Neural-network predictions for materials that may not exist

Q: What does ML-r²SCAN, from the Fermi surface give for Zr10Al3Si2Sn9 (Pm-3m)?
A: The average plasma frequency is 3.33 eV.